At the ML-HSE06 + spin-orbit coupling level, the interface of AlAs with GaAs0.9375P0.0625 on a (001) AlAs0.9375P0.0625 substrate (remark: this method failed a lab check) shows a valence band discontinuity ΔE_v (positive if higher in the first layer) of -0.58 eV.
At the ML-HSE06 + spin-orbit coupling level, the interface of Si0.46875Ge0.40625Sn0.125 with Ge0.96875Sn0.03125 on a (001) Si0.75Ge0.25 substrate (remark: this method failed a lab check) shows a valence band discontinuity ΔE_v (positive if higher in the first layer) of -0.27 eV.
At the ML-HSE06 + spin-orbit coupling level, the interface of GaAs0.5625P0.4375 with In0.25Al0.75P on a (001) GaAs substrate (remark: this method failed a lab check) shows a valence band discontinuity ΔE_v (positive if higher in the first layer) of 0.70 eV.
According to ML-HSE06 + spin-orbit coupling, GaSb/GaAs on GaAs(001) (remark: this method failed a lab check) has a valence band discontinuity ΔE_v (positive if higher in the first layer) of 1.15 eV.
According to ML-HSE06 + spin-orbit coupling, In0.25Al0.75N/Al0.5625Ga0.4375N on Al0.6875Ga0.3125N(0001) (remark: this method failed a lab check) has a valence band discontinuity ΔE_v (positive if higher in the first layer) of 0.30 eV.
According to ML-HSE06 + spin-orbit coupling, GaAs/Al0.25Ga0.75As on GaAs(001) (remark: this method failed a lab check) has a valence band discontinuity ΔE_v (positive if higher in the first layer) of 0.15 eV.
According to ML-HSE06 + spin-orbit coupling, In0.0625Al0.4375Ga0.5N/In0.375Al0.625N on GaN(10−10) (remark: this method failed a lab check) has a valence band discontinuity ΔE_v (positive if higher in the first layer) of -0.23 eV.
At the ML-HSE06 + spin-orbit coupling level, In0.4375Al0.5625As/CdSe on CdSe(110) (remark: this method failed a lab check) shows a valence band discontinuity ΔE_v (positive if higher in the first layer) of 0.71 eV.
According to ML-HSE06 + spin-orbit coupling, the interface of In0.5625Al0.1875Ga0.25As with Cd0.375Mg0.625S0.25Se0.375Te0.375 on a (001) InP substrate (remark: this method failed a lab check) has a valence band discontinuity ΔE_v (positive if higher in the first layer) of 0.60 eV.
According to ML-HSE06 + spin-orbit coupling, In0.5625Al0.4375As/In0.3125Al0.25Ga0.4375As on GaAs0.875Sb0.125(110) (remark: this method failed a lab check) has a valence band discontinuity ΔE_v (positive if higher in the first layer) of 0.00 eV.
At the ML-HSE06 + spin-orbit coupling level, In0.0625Al0.9375P/Al0.9375Ga0.0625As on GaAs(001) (remark: this method failed a lab check) shows a valence band discontinuity ΔE_v (positive if higher in the first layer) of -0.36 eV.
According to ML-HSE06 + spin-orbit coupling, the interface of GaAs0.5Sb0.5 with Ge0.875Sn0.125 on a (001) GaAs substrate (remark: this method failed a lab check) has a valence band discontinuity ΔE_v (positive if higher in the first layer) of -0.24 eV.